# Predictions of a model fitted to DFT (not simulated directly)

ML-DFT-r2SCAN gives Ca8TeS7 in F-43m an electronic permittivity by r2SCAN of 3.58.
ML-r2SCAN+rVV10 predicts that melt-quenched amorphous Zn39.81In7.19Ga0.96O52.04 (remark: a learned potential made the glass) has a formation energy of -1.58 eV/atom.
ML-r2SCAN with HSE06's shift gives melt-quenched amorphous Si19.2B14.1Al2.9O63.8 (remark: a learned potential made the glass; this method failed a lab check) an estimated Tauc gap of 7.86 eV.
ML-DD-RSH-CAM predicts that O vacancy in Ra6Bi2O11 in I-4 (remark: further charges may be stable) has a transition level above valence band (0/-1) of 3.09 eV.